Crystal; Space group; System; Theory; Result
Sr5Nb6Ga4Ru5; P4/mbm; (100) surface; ML-r²SCAN; adsorption energy of NH3 calculated with the r²SCAN functional -0.97 eV
tetragonal Ir5YMg2B2; P4/mbm; (100) surface plane; an ML model of the study of adsorption in HSE06 (starting from r²SCAN's structures); DFT-HSE06 adsorption energy of atomic sulfur -2.69 eV
rhombohedral MgZrAl2O6; R-3; (10-14) surface plane; an ML model of the study of adsorption in HSE06+D4 (starting from r²SCAN's structures); OH adsorption energy (HSE06+D4) 1.13 eV
monoclinic Pt2Mn3; C2/m; (100) surface plane; ML-RPBE; energy of hydrogen adsorption with the revised Perdew–Burke–Ernzerhof (RPBE) functional -0.31 eV